CdS(11-20) [P63mc]/ZrO2(110) [Pca21] heterojunction | ML-r2SCAN+rVV10 with HSE06 band edges | ΔEv (CdS relative to ZrO2) 1.42 eV
Sr3P2O8(01-15) [R-3m]/ZnO(10-10) [P63mc] heterojunction | ML-r2SCAN+rVV10 with HSE06 band edges | ΔEv (Sr3P2O8 relative to ZnO) -1.26 eV
KLaO2(10-11) [R-3m]/CsF(100) [Fm-3m] heterojunction | ML-r2SCAN+rVV10 with HSE06 band edges | ΔEv (KLaO2 relative to CsF) 2.56 eV
R-3c Al2O3(01-12) on P-4m2 HgCdTe2(001) [zincblende (100)] | ML-r2SCAN+rVV10 with HSE06 band edges | ΔEv (Al2O3 relative to HgCdTe2) -3.03 eV
R-3m RbErS2(0001) on P42/nmc HfO2(101) | ML-r2SCAN+rVV10 with HSE06 band edges (remark: 4f levels left out) | ΔEv (RbErS2 relative to HfO2) 5.58 eV
CdZnTe2(100) [P-4m2] [zincblende (110)]/LaCuOSe(100) [P4/nmm] heterojunction | ML-r2SCAN+rVV10 with HSE06 band edges | ΔEv (CdZnTe2 relative to LaCuOSe) -0.10 eV
TiO2(100) [P42/mnm]/MoSe2(0001) [P63/mmc] heterojunction | ML-r2SCAN+rVV10 with HSE06 band edges | ΔEv (TiO2 relative to MoSe2) -2.69 eV
NaI(110) [Fm-3m]/Ca4P2O(001) [I4/mmm] heterojunction, fit 2 | ML-r2SCAN+rVV10 with HSE06 band edges | ΔEv (NaI relative to Ca4P2O) -1.84 eV